# Surrogate-model predictions for materials that may not exist

Q: What does ML-r²SCAN+U give for a (110) slab of nickel tellurite (NiTeO₃) (C2/c)?
A: The IP is 6.18 eV.

Q: What does ML-DFT (r2SCAN) give for SiO₂/HfO₂ (amorphous, oxide dipole layer with La/Al = 75/25) (remark: a learned potential made the glass; this method failed a lab check; the HfO2 is largely crystalline)?
A: The threshold voltage shift is -0.507 V.

Q: What does ML-DFT (r2SCAN) give for paired La-on-Br and Br-on-La antisites in La₃NBr₆ (R32) (charge: 0)?
A: The E_f (close antisite pair) is 6.17 eV.

Q: What does ML-DFT (r2SCAN) give for a (10-11) slab of BaMg₂F₆ (barium magnesium fluoride) (P-31m)?
A: The IP is 8.40 eV.

Q: What does ML-DFT (r2SCAN) give for Mg8Re3Sn4Ru21 (P3m1)?
A: The K0 is 203 GPa.

Task: estimate the ML-hybrid DFT (HSE06) result for amorphous As26Te54Se20 (remark: a learned potential made the glass).
Answer: predicted Eg (without band tails) 1.43 eV

Task: estimate the ML-r²SCAN+rVV10 with HSE06 band edges result for Cd(0001) on KBr(110) (rock salt structure).
Answer: n-type Schottky barrier height 2.27 eV

Task: estimate the ML-RPBE result for a (110) slab of Ag₇S₅ (silver sulfide) (Ama2).
Answer: oxygen adsorption energy calculated with the RPBE functional 1.91 eV